Neural-network predictions for possibly hypothetical materials (not calculations):

[ML-r2SCAN+rVV10] CsErZnSe₃ (space group Cmcm): hole eff. mass (c direction) = 2.1 m₀
[ML-DFT-r2SCAN] Ta₄VMo₃ (space group Pmmm): reflectance at 550 nm = 51 %
[ML-r2SCAN+U+rVV10 shifted to the HSE06 gap] Ni₂Rh₂O₅ (space group Pba2): ideal solar cell efficiency for a 0.5 μm thick absorber with direct absorption only = 9 %
[ML-DFT-r2SCAN] Sc₃SnAs₂ (space group Immm): width of the hyperbolic region = 0.00 eV
[ML-DFT-r2SCAN] Tm₅Ni₂Pd (space group I4/mcm): imaginary part of the dielectric constant due to interband transitions at 0.75 eV = 54
[ML-r2SCAN+U] NiRuTeO6 (space group Pc): hole eff. mass (c direction) = 6 m₀
[ML-DFT-r2SCAN] Mg₃Mn₂Cr₆Pb (space group P6̄m2), neutral V_Pb: net magnetic moment of the vacancy supercell relative to the pristine supercell = 0.05 μ_B
[ML-r2SCAN+U shifted to the HSE06 gap] MgV₈Zn₂CoO₂₄ (space group C2): direct optical absorption coefficient α at λ = 589 nm = 0 per μm
[ML-r2SCAN+rVV10] ordered ZnSe₀.₇₅S₀.₂₅ (space group Pmn2₁): heat capacity per unit mass at constant volume and 298 K = 0.35 J g⁻¹ K⁻¹
[ML-DFT-HSE06] ordered Mg₀.₅Cd₀.₅Se (space group R3m), (112̄0) surface, from the bulk band edges: electron affinity (EA) = 4.2 eV
[ML-DFT-r2SCAN] NbW₂Au₃ (space group Cmmm): reflectance at 450 nm = 54 %
[ML-DFT-r2SCAN] LuNiGe₂ (space group Immm): average phonon frequency = 159 cm⁻¹